Machine-learning estimates, not calculations

Within ML-estimated HSE06, interstitial Ni and F occupying one O site on neighbouring sites in o-HfO2 (space group Pca21) (remark: shallow levels aren't counted) is found to have a ε(+3/+2) measured down from the conduction band edge of 3.92 eV.
Within surrogate HSE06, the Ga_Si-H_i complex in low quartz (SiO2) is found to have a binding energy (positive if they attract) (Ga_Si(0) + H_i(+1) → Ga_Si–H_i(+1)) of 0.66 eV.
Within ML-HSE06, Zr on W's site next to interstitial Cu in 2H-WSe2 is found to have a E_B (neutral) of 1.76 eV.
Re_Si–V_Si pair carrying total charge 0 in Si (space group Fd-3m) (diamond-cubic) was studied in ML-estimated HSE06, where its hopping barrier for long-range diffusion equals 2.23 eV.
Within estimated HSE06, a complex of an Ag_Ge substitution and a F_O substitution in rutile GeO2 (space group P42/mnm) (remark: shallow levels aren't counted) is found to have a ε(0/-1) − E_V of 1.15 eV.
The Sr-on-Zr substitution directly beside Ta on the Zr sublattice in monoclinic ZrO2 (space group P21/c) was studied in ML-HSE06, where its binding energy of the -1 complex equals 0.51 eV.
The nearest-neighbour pair of the N interstitial and F at an interstitial site in 4H-SiC (space group P63mc) was studied in ML-estimated HSE06 (remark: shallow levels aren't counted), where its transition level below conduction band (+2/+1) equals 2.29 eV.
Within estimated HSE06, I substituting for As and the Se_As substitutional defect side by side in zinc-blende BAs (remark: shallow levels aren't counted) is found to have a transition level above valence band (+1/-1) of 1.78 eV.
One N atom in place of a host O atom next to Y at a site normally held by Hf in HfZrO4 (space group Pc) (an ordered alloy) was studied in ML-predicted HSE06, where its complex binding energy with E_F at the host's own trapped hole's level equals 0.26 eV.
Sr at a site normally held by Al adjacent to a single F interstitial in α-Al2O3 was studied in surrogate HSE06 (remark: shallow levels aren't counted), where its +1/0 transition level relative to the CBM (downward) equals 7.38 eV.
Ta on B's site next to interstitial H in zinc-blende BN was studied in estimated HSE06 (remark: shallow levels aren't counted), where its ε(+3/+1) − E_V equals 1.8 eV.
A N atom occupying an O site paired with a Cl atom at an interstitial site in bixbyite In2O3 (space group Ia-3) was studied in estimated HSE06, where its pair binding energy at total charge +5 equals -1.24 eV.
The V_Al-Na_i pair in rhombohedral LaAlO3 (space group R-3c) was studied in surrogate HSE06 (remark: shallow levels aren't counted), where its position of the +2/+1 level above the VBM equals 0.51 eV.
Within ML-predicted r2SCAN, C-site Cu with an adjacent C vacancy [0] in C (space group Fd-3m) (diamond-cubic) is found to have a migration enthalpy of 6.67 eV.
Within ML-predicted HSE06, C in place of one O atom next to Li on the Ce site in fluorite CeO2 (remark: shallow levels aren't counted) is found to have a distance of the -1/-3 level below the conduction band of 0.41 eV.
Within ML-predicted HSE06, a complex of indium replacing a silicon atom and a missing hafnium atom in hafnon, HfSiO4 is found to have an equilibrium binding energy at the valence band's top of 1.27 eV.